Estimated by a model fitted to DFT

Calculations on Al on Ge's site next to Cl on O's site in alpha-quartz GeO2 in P3121 with ML-predicted HSE06 (remark: shallow levels aren't counted) yield a transition level below conduction band (+2/+1) of 5.38 eV.

With ML-estimated HSE06, we obtain for the vacancy–Mn complex (V_O–Mn_i) in monoclinic HfO2 in #14 (remark: shallow levels aren't counted) a transition level below conduction band (-1/-2) of 0.34 eV.

Calculations on the Ba–W complex (Ba_Zr–W_Zr) in baddeleyite (ZrO2) with ML-estimated HSE06 (remark: shallow levels aren't counted) yield a transition level below conduction band (0/-1) of 1.77 eV.

With ML-predicted HSE06, we obtain for the Li–Sn complex (Li_Ga–Sn_Ga) in wurtzite GaN (remark: shallow levels aren't counted) a transition level below conduction band (0/-1) of 2.41 eV.